# Values estimated by a neural network for known or invented materials (not calculations)

Formula	Method	Remark	Interfacial work of separation [J m-2]
Im-3m Li(100) deposited on P63/mmc WSe2(0001)	ML-r2SCAN+rVV10	this method failed a lab check	0.7
Fm-3m Co2FeAl(110) on Im-3m W(110)	ML-r2SCAN+rVV10	this method failed a lab check	5.5
Cmcm YGe3(010) on Im-3m Nb(110)	ML-r2SCAN+rVV10	this method failed a lab check	4.2
I4/mcm TlInSe2(100) deposited on R-3m TlBiS2(0001)	ML-r2SCAN+rVV10	this method failed a lab check	0.2
Pca21 CoAsS(010) deposited on P4mm PbTiO3(100)	ML-r2SCAN+rVV10	this method failed a lab check	0.7
F-43m CdS(100) on I4/mcm TiSb2(112)	ML-r2SCAN+rVV10	this method failed a lab check	1.2
Fm-3m TiN(100) deposited on P212121 Ag2GeO3(001)	ML-r2SCAN+rVV10	this method failed a lab check	2.2
I4/mmm In(001) deposited on F-43m ThNiSn(100)	ML-r2SCAN+rVV10	this method failed a lab check	1.8
I4/mmm In(001) deposited on R-3m CaCN2(01-12)	ML-r2SCAN+rVV10	this method failed a lab check	0.4
I-42d CuGaSe2(110) deposited on I-42d ZnSnSb2(100)	ML-r2SCAN+rVV10	this method failed a lab check	0.4
Fm-3m PbF2(110) on Cmcm Ta3N5(001), fit 2	ML-r2SCAN+rVV10	this method failed a lab check	1.5
I4/mmm Ba4As2O(101) on Fd-3m C(100), fit 3	ML-r2SCAN+rVV10	this method failed a lab check	1.5
P-6m2 WC(10-10) deposited on P63/mmc WS2(0001)	ML-r2SCAN+rVV10	this method failed a lab check	0.4
P6222 NbSi2(10-11) deposited on F-43m AlAs(110)	ML-r2SCAN+rVV10	this method failed a lab check	1.5
Fm-3m Ag(110) deposited on R-3m NaNdSe2(10-14), lattice match 2	ML-r2SCAN+rVV10	this method failed a lab check	0.9
P-3m1 La2O3(0001) deposited on I4/m Ga2Te5(100)	ML-r2SCAN+rVV10	this method failed a lab check	0.3
Cmcm Pd3Te2(110) deposited on F-43m TiNiSn(110)	ML-r2SCAN+rVV10	this method failed a lab check	2.7
Ccce AuSn4(010) deposited on P-3m1 Ba3MgNb2O9(11-20)	ML-r2SCAN+rVV10	this method failed a lab check	0.7
Pmmn Cu3Al(100) deposited on F-43m InP(110)	ML-r2SCAN+rVV10	this method failed a lab check	1.5
P4/nmm TaMoN(001) on P212121 BeO2H2(001)	ML-r2SCAN+rVV10	this method failed a lab check	0.9
F-43m InAs(100) deposited on Fm-3m GaN(100)	ML-r2SCAN+rVV10	this method failed a lab check	0.8
P-31c Ti3O(10-11) deposited on P6/mmm SrAg5(11-21)	ML-r2SCAN+rVV10	this method failed a lab check	2.4
C2/m Al2O3(100) deposited on Pmn21 AgCu2PS4(110), lattice match 4	ML-r2SCAN+rVV10	this method failed a lab check	0.3
Fd-3m YNi2(100) deposited on Cmc21 K2S3(100)	ML-r2SCAN+rVV10	this method failed a lab check	2.9